Task: estimate the ML-r2SCAN+rVV10 result for Ta(111)/ML MoS2.
Answer: unrelaxed work of separation 2.30 J/m²

Q: What does ML-r2SCAN+rVV10 give for IrTe2/ML GeSe?
A: The unrelaxed work of separation is 0.40 J/m².

Task: estimate the ML-r2SCAN+rVV10 result for monolayer ZrS3 on Ti3C2Cl2.
Answer: unrelaxed work of separation 0.27 J/m²

Q: What does ML-r2SCAN+rVV10 give for Zn(0001)/ML α-In2Se3 (tetrahedral In down)?
A: The unrelaxed work of separation is 0.33 J/m².